1. Ca7Zr(BO3)6 in R-3, Ti on Zr's site: ML-HSE (remark: further charges may be stable) transition level above valence band (0/-1) 3.94 eV
2. Rh/InAlP2 (110): ML-r²SCAN interface energy -1.30 J/m²
3. CoSb6W3SeO28 in Cc: ML-r2SCAN+rVV10 predicted band gap 0.61 eV
4. Br6Na2Zr in P42/mnm, no. 136, (001) surface plane: ML-r2SCAN+rVV10 ionization potential 7.06 eV
5. amorphous Sb66Ge9S25: ML-r²SCAN (remark: a learned potential made the glass) static dielectric constant 36.0
6. rubidium dysprosium sulfate (RbDy(SO4)2) in Iba2, no. 45: ML-r²SCAN (remark: 4f levels left out) predicted band gap 6.37 eV
7. Er3Ni6V2 in Im-3m, no. 229: ML-r²SCAN shear modulus 61 GPa
8. YRh5/SiGe (110): ML-r²SCAN interface energy -2.52 J/m²
9. ThCo5N3H in Cmcm: ML-r²SCAN predicted band gap 0.00 eV
10. NiP on Ge(110): ML-r²SCAN interface energy 1.02 J/m²
11. KPb2Mg2V3O12 in I41/acd, at 300 K: ML-r2SCAN+U+rVV10 isotopically pure lattice thermal conductivity 1.72 W/(m K)
12. Co3MoTi4 in P42/nmc, no. 137: ML-r²SCAN shear modulus 73 GPa
13. AuCuLa in Pnma, no. 62: ML-PBEsol with spin–orbit coupling resistivity at 300 K 54 μΩ cm
14. CuFe4Zr5 in P4/mmm, no. 123: ML-r²SCAN plasma frequency 3.46 eV
15. Al2BiSb2Y in I-4m2, no. 119, (116) surface plane: ML-r2SCAN+rVV10 ionization potential 4.68 eV
16. Co4NiPt in P-31m, (10-11) surface: ML-r²SCAN work function 4.58 eV